Formula & Space group & Method & Result \\
\hline
strontium carbide (SrC2) & I4/mmm & ML-r²SCAN shifted to the HSE06 gap & zero-frequency electronic birefringence Δn(0) 0.250 \\
Sn3Fe8GeSb3P & Pm & ML-DFT (PBEsol) & net magnetization 0.001 μ_B/atom \\